These calculated values have been blurred a little, so none is exact

baddeleyite-type HfO2, substitutional Nb on the Hf sublattice beside Ba at a Hf site
functional: approximate HSE06
-1/-2 charge-state transition energy above the VBM: 4.39 eV

α-Al2O3, Cl atom occupying an O site beside a C_Al substitution
functional: approximate HSE06
remark: C_Al–Cl_O(-2) can rearrange into a lower defect; C_Al–Cl_O(-2) has rearranged away from the named sites; C_Al–Cl_O(-3) has rearranged away from the named sites; C_Al–Cl_O can rearrange into a lower defect
energy of the -2/-3 transition below the conduction band bottom: 1.86 eV

baddeleyite (ZrO2), single Ta atom replacing Zr next to an interstitial H atom
functional: approximate HSE06
location of ε(+2/0) above the valence band edge: 4.16 eV

HfZrO4 in Pc, yttrium in place of one zirconium atom next to a hydrogen atom at an interstitial site, an ordered alloy
functional: approximate HSE06
0/-2 ionization level above the VBM: 3.9 eV